Estimates from a network trained on simulations for real and hypothetical materials:

ML-r²SCAN, with HSE06's ε∞ gives Cu3GeSi2O9 in #11 a static dielectric constant of 6.02.
ML-DFT-r2SCAN predicts that the amorphous SiO2/HfO2 interface modified by an oxide layer of 75 at.% Al and 25 at.% Li on a cation basis (remark: a learned potential made the glass; this method failed a lab check; the HfO2 is largely crystalline) has a Vth shift of -0.293 V.
an ML model of the study of adsorption in HSE06 (starting from r²SCAN's structures) predicts that the (11-1) surface of ScInFe2S6 in P2/m has a DFT-HSE06 adsorption energy of atomic fluorine of 0.33 eV.
ML-DFT-r2SCAN gives ScNi14Si(110) surface in #123 an E_vac − EF of 4.33 eV.